Estimated by a model fitted to DFT

formula, space group, case, theory, remark, result
rutile SnO2, P42/mnm, substitutional gallium on the tin sublattice next to silicon substituting for oxygen, ML-predicted HSE06, shallow levels aren't counted, +3/+1 level relative to the VBM 2.06 eV
orthorhombic Si2N2O, -, S_O substitutional defect as a nearest neighbour of substitutional B on the Si site, surrogate HSE06, shallow levels aren't counted, transition level above valence band (+1/0) 1.53 eV